crystal & space group & case & functional & result \\
\hline
ScAu4 & I4/m & v_Sc (q = 0) center, scandium-rich environment & ML-r2SCAN & E_form 3.7 eV \\
K4Ru2H7P4O18 & P21/c & - & ML-r2SCAN & effective mass of electrons 27 m_0 \\